crystal  symmetry  theory  ε_elec from r2SCAN
Ba₆P₂Pb₉O₂₉  C2/m  ML-r2SCAN  4.5